Machine-learning estimates, not calculations

We ran ML-r²SCAN+rVV10 on P4/nmm InBi(001) on C2/m NbAs2(001) and found that its interfacial work of separation is 1.54 J m-2.

We ran ML-r²SCAN+rVV10 on cubic Laves phase LuIr2 (110) on top of orthorhombic zinc silicon nitride (010) (remark: this method failed a lab check: work of separation) and found that its interfacial work of separation is 2.51 J m-2.

We ran ML-r²SCAN+rVV10 on cubic ZrRu (100) on top of orthorhombic silver sulfate (011) (remark: this method failed a lab check: work of separation) and found that its interfacial work of separation is 2.93 J m-2.

We ran ML-r²SCAN+rVV10 on Fm-3m BaS(100) on R-3m Th3N4(0001) and found that its interfacial work of separation is 0.7 J m-2.

We ran ML-r²SCAN+rVV10 on I-42d AgInSe2(110) on R-3m KTbS2(10-14) and found that its interfacial work of separation is 0.49 J m-2.

When the lead (111)/titanium nitride (110) (rock salt type) interface is calculated with ML-r²SCAN+rVV10 (remark: this method has passed no lab check, and failed one on pairs that react), the interfacial work of separation is 1.58 J m-2.

When P63/mmc Lu(0001) on P63/mcm Hf5Ge3(0001) is calculated with ML-r²SCAN+rVV10, the interfacial work of separation is 2.91 J m-2.

We ran ML-r²SCAN+rVV10 on rhombohedral Ti8C5 (01-12) on top of orthorhombic V3B4 (001) and found that its interfacial work of separation is 6.03 J m-2.

We ran ML-r²SCAN+rVV10 on monoclinic zinc metavanadate (10-1) on top of half-Heusler NdPdBi (110) and found that its interfacial work of separation is 1.52 J m-2.

When P213 PdGa(100) on Pm-3m HoMg(110) is calculated with ML-r²SCAN+rVV10, the interfacial work of separation is 2.65 J m-2.

When monoclinic zirconium tritelluride (001) on top of α-Co2Si (101) is calculated with ML-r²SCAN+rVV10, the interfacial work of separation is 1.59 J m-2.

When P4/nmm HfSiS(001) on P4/mbm Nb3Si2(100) is calculated with ML-r²SCAN+rVV10, the interfacial work of separation is 1.99 J m-2.

We ran ML-r²SCAN+rVV10 on CsCl-type YAg (111) on top of CsCl-type TiRe (110) and found that its interfacial work of separation is 3.17 J m-2.

When kesterite-type Cu2ZnGeTe4 (001) on top of tetragonal barium calcium tungstate (001) is calculated with ML-r²SCAN+rVV10, the interfacial work of separation is 1.12 J m-2.

When Fm-3m Al(110) on P63/mmc Tc(10-10) is calculated with ML-r²SCAN+rVV10, the interfacial work of separation is 3.74 J m-2.

We ran ML-r²SCAN+rVV10 on hexagonal SrPd5 (10-10) on top of oP10-CrB4 (101) and found that its interfacial work of separation is 3.32 J m-2.

We ran ML-r²SCAN+rVV10 on cubic nickel monoaluminide (110) on top of trigonal germanium dioxide (10-11) (remark: this method failed a lab check: work of separation) and found that its interfacial work of separation is 1.89 J m-2.

When orthorhombic ZrPtGe (001) on top of trigonal Ag2BaS2 (10-11) is calculated with ML-r²SCAN+rVV10 (remark: this method failed a lab check: work of separation), the interfacial work of separation is 1.31 J m-2.

When tetragonal bismuth oxychloride (001) on top of tetragonal zinc gallium selenide (100) is calculated with ML-r²SCAN+rVV10, the interfacial work of separation is 0.17 J m-2.

We ran ML-r²SCAN+rVV10 on hexagonal scandium diboride (10-11) on top of cubic germanium (111) (remark: this method failed a lab check: work of separation) and found that its interfacial work of separation is 2.17 J m-2.

We ran ML-r²SCAN+rVV10 on Pm-3m K3OI(100) on F-43m BeTe(110) and found that its interfacial work of separation is 0.51 J m-2.

When tetragonal molybdenum dioxide (100) on top of cubic boron nitride (110) is calculated with ML-r²SCAN+rVV10 (remark: this method failed a lab check: work of separation), the interfacial work of separation is 0.65 J m-2.

We ran ML-r²SCAN+rVV10 on cubic SrPd2 (100) on top of tetragonal KGa3 (112) (remark: this method failed a lab check: work of separation) and found that its interfacial work of separation is 2 J m-2.

When Co2Si-type dinickel germanide (001) on top of columbite-type magnesium niobate (110) is calculated with ML-r²SCAN+rVV10 (remark: this method failed a lab check: work of separation), the interfacial work of separation is 1.36 J m-2.